Estimates for ideal, clean interfaces

Within ML-predicted r²SCAN+rVV10, Cmc21 WP2(010) on I41/amd YSi2(101) is found to have a work of separation of 2.12 J/m².